| crystal | method | ρ_mass [g/cm³] |
|---|---|---|
| amorphous Si78As18La4 oxide | an ML model of a learned potential | 2.5 |
| glassy silicon magnesium oxide (Mg/(Si+Mg) = 0.16) | an ML model of a learned potential | 2.3 |
| glassy silicon strontium lanthanum oxide (Sr/(Si+Sr+La) = 0.26, La/(Si+Sr+La) = 0.2) | an ML model of a learned potential | 3.8 |
| amorphous As58Y32Al10 oxide | an ML model of a learned potential | 4.2 |
| glassy SiMgON (32.3 at.% Si, 7.1 at.% Mg, 38.8 at.% O and 21.8 at.% N) | an ML model of a learned potential | 2.7 |
| glassy silicon lanthanum oxide (La/(Si+La) = 0.24) | an ML model of a learned potential | 3.2 |
| amorphous Si79Sc10Ta6Ti5 oxynitride with 17% N | an ML model of a learned potential | 2.9 |
| glassy Ga–As–Te–S (13 at.% Ga, 18 at.% As, 22 at.% Te and 47 at.% S) | an ML model of a learned potential | 3.9 |
| amorphous Al55Si45 oxynitride with 20% N | an ML model of a learned potential | 2.7 |
| amorphous Al62La31Si7 oxide | an ML model of a learned potential | 4.1 |
| glassy Ge–Sb–Te–Se (30 at.% Ge, 14 at.% Sb, 15 at.% Te and 41 at.% Se) | an ML model of a learned potential | 4.9 |
| glassy Si–As–Te–Se (5 at.% Si, 25 at.% As, 16 at.% Te and 54 at.% Se) | an ML model of a learned potential | 4.4 |
| glassy Si–As–Te–Se (41 at.% Si, 19 at.% As, 23 at.% Te and 17 at.% Se) | an ML model of a learned potential | 3.9 |
| glassy MgSiON (22.7 at.% Mg, 19.3 at.% Si, 51.7 at.% O and 6.4 at.% N) | an ML model of a learned potential | 2.7 |
| glassy Ga–Te–S (20 at.% Ga, 64 at.% Te and 16 at.% S) | an ML model of a learned potential | 5.1 |
| amorphous Si58Y42 oxide | an ML model of a learned potential | 3.6 |
| glassy SiLaAlON (22.7 at.% Si, 12.9 at.% La, 3.5 at.% Al, 41.9 at.% O and 18.8 at.% N) | an ML model of a learned potential | 4.2 |
| glassy AlMgON (39.7 at.% Al, 5.4 at.% Mg, 34.6 at.% O and 20.3 at.% N) | an ML model of a learned potential | 3.0 |
| glassy TiTaON (26.1 at.% Ti, 8.7 at.% Ta, 47.6 at.% O and 17.6 at.% N) | an ML model of a learned potential | 5.4 |
| glassy Ge–As–Se–S (13 at.% Ge, 37 at.% As, 42 at.% Se and 8 at.% S) | an ML model of a learned potential | 4.1 |
| amorphous As74Sr26 oxide | an ML model of a learned potential | 3.9 |
| glassy Ge–As–Se (11 at.% Ge, 15 at.% As and 74 at.% Se) | an ML model of a learned potential | 4.1 |
| glassy Si–As–Te (21 at.% Si, 35 at.% As and 44 at.% Te) | an ML model of a learned potential | 4.6 |
| amorphous Ge14Se86 | an ML model of a learned potential | 4.0 |
| glassy silicon lanthanum aluminum oxide (La/(Si+La+Al) = 0.29, Al/(Si+La+Al) = 0.16) | an ML model of a learned potential | 3.6 |
| glassy As–Te–O (29 at.% As, 42 at.% Te and 29 at.% O) | an ML model of a learned potential | 4.9 |
| amorphous Sc49Mg26S25 oxide | an ML model of a learned potential | 3.5 |
| glassy Ge–As–Sb–Se (14 at.% Ge, 26 at.% As, 3 at.% Sb and 57 at.% Se) | an ML model of a learned potential | 4.2 |
| glassy Ga–Sb–Se–S (10 at.% Ga, 10 at.% Sb, 56 at.% Se and 24 at.% S) | an ML model of a learned potential | 4.1 |
| glassy As–Sb–Se–S (50 at.% As, 14 at.% Sb, 7 at.% Se and 29 at.% S) | an ML model of a learned potential | 4.1 |
| glassy SiTaMgON (23 at.% Si, 7.9 at.% Ta, 6.8 at.% Mg, 41.7 at.% O and 20.6 at.% N) | an ML model of a learned potential | 4.0 |
| glassy SiTiMgON (31.1 at.% Si, 4.4 at.% Ti, 1.5 at.% Mg, 44.1 at.% O and 18.9 at.% N) | an ML model of a learned potential | 2.6 |